| crystal | symmetry | case | functional | remark | result |
|---|---|---|---|---|---|
| ScAlH4 | P4/mmm | - | ML-r2SCAN meta-GGA | - | estimated band gap 0.00 eV |
| Sr₂Ge₅O₉ (001) | P4/mmm, No. 123 | - | ML-r2SCAN meta-GGA | - | adsorption energy of S by r2SCAN -0.38 eV |
| ZnNbP | Pnma, No. 62 | - | ML-r2SCAN meta-GGA | without LO-TO splitting | top optical phonon 379 cm-1 |
| AlGaZnNb (101) | I4̄m2, No. 119 | - | ML-r2SCAN meta-GGA | - | surface energy 1.86 J/m2 |
| a-Si–Mg–Ge–O (29.4 at.% Si, 2.4 at.% Mg, 2.4 at.% Ge and 65.9 at.% O) | - | - | ML-r2SCAN meta-GGA | a learned potential made the glass | static dielectric constant 4.25 |
| monoclinic B₄C (010)/orthorhombic Bi₂S₃ (100) heterojunction | - | - | ML-r2SCAN+rVV10 with HSE06 band edges | - | valence offset (film less substrate) 0.06 eV |
| Sc₄C₃ (100) | I4̄3d, No. 220 | - | ML-r2SCAN meta-GGA | - | surface energy 1.98 J/m2 |
| Sc3CdC | Pm-3m | - | ML-DFT (PBEsol) | - | shear modulus 65 GPa |
| Ba2RuH6 | Fm-3m | - | ML-r2SCAN, quasi-harmonic to first order | - | mean linear thermal expansion at 300 K by r2SCAN 17.5 10⁻⁶/K |
| Ag | Fm-3m | dilute Mo solute | ML-r2SCAN meta-GGA | - | heat of solution from its element 2.63 eV |
| RbFeH₂As₂O₆ | P6₃mc, No. 186 | - | ML-r2SCAN+U and HSE06 | - | electronic permittivity 3.13 |
| Zr₃In in contact with Ge (111) | - | - | ML-r2SCAN with HSE06 band edges | this method failed a lab check | electron barrier 0.46 eV |
| Ru₂Zr | I4/mmm, No. 139 | - | ML-r2SCAN, quasi-harmonic to first order | - | mean linear thermal expansion at 300 K by r2SCAN 7.4 10⁻⁶/K |
| Hg solute in Rh at 650 K | - | - | ML-r2SCAN meta-GGA | - | free energy of segregation to grain boundaries -0.70 eV |
| RhPt₂RbSe₆ | I222, No. 23 | - | ML-r2SCAN+rVV10 | - | mean electron mass 0.68 m_e |
| Rh (111) on a MgO (110) substrate | - | - | ML-r2SCAN+rVV10 with HSE06 band edges | - | electron barrier 3.37 eV |
| Ca2YSnAs | P21/m | (011) surface | ML-r2SCAN meta-GGA | - | work function 3.01 eV |
| Cu₂Ba₂S₃ | C2/m, No. 12 | Hᵢ defect | an ML model of the study of a defect (r2SCAN+rVV10, against HSE06's band edges) | further charges may be stable | defect's formation energy in mid-gap, under the growth that favours it 1.25 eV |
| AuIn₂ (111)–single-layer HfS₂ interface | - | - | ML-r2SCAN+rVV10 | - | unrelaxed work of separation 0.50 J/m² |
| tetragonal Ta₂B (001)/orthorhombic SrCaGe (001) interface | - | - | ML-r2SCAN+rVV10 | this method failed a lab check | work of separation 2.04 J/m² |
| CaLi₄Sb₂ | P321, No. 150 | - | ML-r2SCAN+rVV10, quasi-harmonic to first order | - | mean linear thermal expansion at 300 K by r2SCAN 21.7 10⁻⁶/K |
| Ti3N4 | Fd-3m | - | ML-r2SCAN meta-GGA | - | hole mass 0.50 m_e |
| HfRb₂O₃ | Cmce, No. 64 | - | ML-r2SCAN meta-GGA | - | mean electron mass 0.48 m_e |
| Zr3Zn14FeCu12Ni3 | Cmmm | - | ML-r2SCAN meta-GGA | - | energy of formation -0.18 eV/atom |